crystal & space group & method & resistivity ρ at 300 K [uOhm cm] \\
\hline
RhInSb & #216 & ML-GGA-PBEsol & 14.3 \\
Y$_{5}$Ga$_{3}$C$_{4}$ & #127 & ML-r²SCAN & 106 \\
LaNi$_{2}$Sn & #225 & ML-r²SCAN & 116 \\
Tm$_{4}$HfN$_{5}$ & #71 & ML-r²SCAN & 20.0 \\
Ag6ZnSn & Amm2 & ML-r²SCAN & 8.9 \\
rhombohedral B3 Cu1 Mg2 & No. 166 & ML-r²SCAN & 8.9 \\
CaNiH4 & Cmcm & ML-r²SCAN & 12.9 \\
LuPtAl4 & I4/mmm & ML-r²SCAN & 13.7 \\
Ta$_{2}$Os$_{6}$C & #225 & ML-r²SCAN & 16.8 \\
TiB$_{2}$ (titanium diboride) & #141 & ML-r²SCAN & 7.5 \\
YMg$_{5}$Pd$_{6}$ & #10 & ML-r²SCAN & 9.6 \\
Zr2Ge3 & Pmma & ML-r²SCAN & 34.0 \\
W$_{4}$AlC$_{3}$ & #194 & ML-r²SCAN & 52 \\
ThSnOsN & #129 & ML-PBEsol with spin–orbit coupling & 39.8 \\
Ca$_{3}$Sn$_{3}$Pd$_{3}$Se$_{10}$ & #156 & ML-GGA-PBEsol & 122 \\
Zr$_{3}$NbSe$_{8}$ & #166 & ML-r²SCAN & 114 \\
Sc$_{3}$Ti$_{4}$C$_{2}$N$_{10}$ & #119 & ML-GGA-PBEsol & 54 \\
Ba$_{2}$Cu$_{2}$Al & #166 & ML-PBEsol with spin–orbit coupling & 37.5 \\
Sc$_{3}$NiPt$_{2}$In$_{3}$ & #189 & ML-r²SCAN & 40.4 \\
V$_{3}$Ni$_{2}$Se & #71 & ML-r²SCAN & 79 \\
Zr3TiSn2 & Ibam & ML-r²SCAN & 62 \\
GaCr3N2 & P63/mmc & ML-r²SCAN & 80 \\
La$_{2}$YMgTa$_{3}$N$_{3}$ & #6 & ML-r²SCAN & 51 \\
Dy2PtSn & P21/m & ML-r²SCAN & 49 \\
Y$_{2}$Mo$_{3}$Si$_{5}$ & #36 & ML-r²SCAN & 99 \\
Zr3GeC2 & P63/mmc & ML-r²SCAN & 23.4 \\
Y3Co6Ni5As3Ir & Fm-3m & ML-r²SCAN & 66 \\
Sc$_{4}$B$_{3}$C$_{5}$ & #191 & ML-r²SCAN & 19.7 \\
ScPdGa$_{5}$ & #123 & ML-r²SCAN & 18.0 \\
CaGe & #63 & ML-r²SCAN & 36.0 \\
Sc3ZrSe4 & R-3c & ML-r²SCAN & 91 \\
PtTeS & #156 & ML-r²SCAN & 39.7 \\